Surrogate-model predictions

## SiC in P63mc, N in interstitial configuration in the -2 charge state, 4H
ML-estimated r2SCAN results
energy barrier for diffusion (excluding formation): 2.27 eV